compound; symmetry; system; functional; workfunction [eV]
AuSnAs; C2; (111) surface; ML-r2SCAN+rVV10; 4.6